Surrogate-model predictions

formula & symmetry & case & theory & remark & result \\
\hline
m-zirconium oxide & - & complex of tantalum at the zirconium position and boron at the zirconium position & ML-predicted HSE06 & shallow levels aren't counted & transition level above valence band (+3/+2) 0.3 eV \\
bixbyite indium sesquioxide & Ia-3 & complex of cobalt at an interstitial site and hafnium at the indium position & surrogate HSE06 & shallow levels aren't counted & transition level above valence band (+3/+2) 1.55 eV \\
InGaZnO4 (indium gallium zinc oxide) & P2/m & complex of an oxygen self-interstitial and barium at the gallium position, an ordered alloy & estimated HSE06 & shallow levels aren't counted & transition level above valence band (+1/0) 0.9 eV \\
hexagonal gallium(III) nitride & - & complex of tin at the gallium position and bromine at the nitrogen position & estimated HSE06 & shallow levels aren't counted & transition level above valence band (+3/+1) 2.16 eV \\
beta-trisilicon tetranitride & - & complex of potassium at an interstitial site and hafnium at the silicon position & surrogate HSE06 & shallow levels aren't counted & transition level above valence band (0/-1) 4.33 eV \\
rutile germanium oxide & - & complex of silicon at the germanium position and potassium at the germanium position & surrogate HSE06 & shallow levels aren't counted & transition level above valence band (-1/-2) 1.65 eV \\
o-hafnium dioxide & Pca2_1 & complex of silicon at the hafnium position and lutetium at the hafnium position & estimated HSE06 & shallow levels aren't counted & transition level above valence band (-2/-3) 5.21 eV \\
2H-tungsten disulphide & P6_3/mmc & complex of chlorine at the sulfur position and cadmium at the tungsten position & ML-estimated HSE06 & shallow levels aren't counted & transition level above valence band (0/-1) 0.27 eV \\
alpha-quartz silicon dioxide & - & complex of an oxygen self-interstitial and nitrogen at the oxygen position & ML-HSE06 & shallow levels aren't counted & transition level above valence band (+1/0) 1.83 eV \\
2H-molybdenum(IV) sulfide & - & complex of chlorine at an interstitial site and calcium at the molybdenum position & surrogate HSE06 & shallow levels aren't counted & transition level above valence band (0/-1) 0.32 eV \\
rutile TiO2 & P42/mnm & Br on O's site next to interstitial Li & surrogate HSE06 & shallow levels aren't counted & transition level above valence band (+4/+2) 0.43 eV \\
zinc-blende ZnSe & F-43m & Ga on Se's site next to a vacancy of Zn & ML-HSE06 & shallow levels aren't counted & transition level above valence band (+1/-1) 1.22 eV \\
zinc blende indium(III) phosphide & F-43m & complex of oxygen at an interstitial site and chlorine at the phosphorus position & estimated HSE06 & shallow levels aren't counted & transition level above valence band (+2/0) 1.07 eV \\
diamond cubic elemental silicon & - & complex of a silicon self-interstitial and a substitutional phosphorus dopant & ML-predicted HSE06 & shallow levels aren't counted & transition level above valence band (+1/0) 0.44 eV \\
2H-aluminium nitride & - & complex of iodine at the nitrogen position and iron at the aluminum position & surrogate HSE06 & shallow levels aren't counted & transition level above valence band (+2/+1) 1.84 eV \\
zinc blende boron monoarsenide & - & complex of lanthanum at the boron position and beryllium at the boron position & ML-estimated HSE06 & shallow levels aren't counted & transition level above valence band (0/-1) 0.31 eV \\
corundum (aluminium oxide) & - & complex of manganese at the aluminum position and germanium at the aluminum position & ML-HSE06 & shallow levels aren't counted & transition level above valence band (0/-2) 6.06 eV \\
ordered Hf0.5Zr0.5O2 & Pc & complex of an oxygen self-interstitial and silicon at the hafnium position, an ordered alloy & estimated HSE06 & shallow levels aren't counted & transition level above valence band (-2/-3) 5.53 eV \\
hexagonal boron nitride & - & complex of a nitrogen-site vacancy and gallium at the nitrogen position & ML-predicted HSE06 & shallow levels aren't counted & transition level above valence band (+2/+1) 0.89 eV \\